Learned estimates of DFT results for real and hypothetical materials.

| Compound | Functional | Remark | Result |
|---|---|---|---|
| LaAlO₃/KNbO₃ interface on a (001) PrScO₃ substrate | an ML model of a dielectric-dependent hybrid+SOC | this method failed a lab check | Ev(LaAlO₃) - Ev(KNbO₃) -0.08 eV |
| KₓNa₁₋ₓNbO₃ (x = 0.5)/LaAlO₃ interface on a (001) Sr₀.₅Pb₀.₅Ti₀.₇₅Ge₀.₂₅O₃ substrate | an ML model of a dielectric-dependent hybrid+SOC | this method failed a lab check | Ev(K₀.₅Na₀.₅NbO₃) - Ev(LaAlO₃) -0.04 eV |
| KNbO₃/BaHfₓGe₁₋ₓO₃ (x = 0.75) interface on a (001) BiIn₀.₇₅Lu₀.₂₅O₃ substrate | an ML model of a dielectric-dependent hybrid+SOC | this method failed a lab check | Ev(KNbO₃) - Ev(BaHf₀.₇₅Ge₀.₂₅O₃) 0.49 eV |
| KTaO₃/CaₓPb₁₋ₓSnO₃ (x = 0.5) interface on a (001) GdScO₃ substrate | an ML model of a dielectric-dependent hybrid+SOC | this method failed a lab check | Ev(KTaO₃) - Ev(Ca₀.₅Pb₀.₅SnO₃) -0.85 eV |
| BaSnO₃/BaₓPb₁₋ₓSnO₃ (x = 0.5) interface on a (001) LaLu₀.₇₅Al₀.₂₅O₃ substrate | an ML model of a dielectric-dependent hybrid+SOC | this method failed a lab check | Ev(BaSnO₃) - Ev(Ba₀.₅Pb₀.₅SnO₃) -0.44 eV |
| AgNbₓSb₁₋ₓO₃ (x = 0.5)/LaScO₃ interface on a (001) KNbO₃ substrate | an ML model of a dielectric-dependent hybrid+SOC | this method failed a lab check | Ev(AgNb₀.₅Sb₀.₅O₃) - Ev(LaScO₃) 0.45 eV |
| PbZrₓSn₁₋ₓO₃ (x = 0.5)/Ca₀.₅Pb₀.₅Zr₀.₅Hf₀.₅O₃ interface on a (001) LaScO₃ substrate | an ML model of a dielectric-dependent hybrid+SOC | this method failed a lab check | Ev(PbZr₀.₅Sn₀.₅O₃) - Ev(Ca₀.₅Pb₀.₅Zr₀.₅Hf₀.₅O₃) -0.45 eV |
| LaScO3/Ba0.5Sr0.5Hf0.25Ti0.75O3 on SrZr0.5Ti0.5O3(001) | an ML model of a dielectric-dependent hybrid+SOC | this method failed a lab check | Ev(LaScO₃) - Ev(Ba₀.₅Sr₀.₅Hf₀.₂₅Ti₀.₇₅O₃) -0.16 eV |
| LaLuO₃/BaₓPb₁₋ₓZrO₃ (x = 0.5) interface on a (001) Ba₀.₅Sr₀.₅TiO₃ substrate | an ML model of a dielectric-dependent hybrid+SOC | this method failed a lab check | Ev(LaLuO₃) - Ev(Ba₀.₅Pb₀.₅ZrO₃) -0.08 eV |
| KNbO₃/BiInO₃ interface on a (001) SrTiO₃ substrate | an ML model of a dielectric-dependent hybrid+SOC | this method failed a lab check | Ev(KNbO₃) - Ev(BiInO₃) -0.85 eV |
| K0.5Na0.5TaO3/CaSnO3 on KTa0.5Sb0.5O3(001) | an ML model of a dielectric-dependent hybrid+SOC | this method failed a lab check | Ev(K₀.₅Na₀.₅TaO₃) - Ev(CaSnO₃) 0.63 eV |
| SrZrₓGe₁₋ₓO₃ (x = 0.25)/PbZrₓTi₁₋ₓO₃ (x = 0.5) interface on a (001) La₀.₅Y₀.₅Ga₀.₂₅Sc₀.₇₅O₃ substrate | an ML model of a dielectric-dependent hybrid+SOC | this method failed a lab check | Ev(SrZr₀.₂₅Ge₀.₇₅O₃) - Ev(PbZr₀.₅Ti₀.₅O₃) -1.05 eV |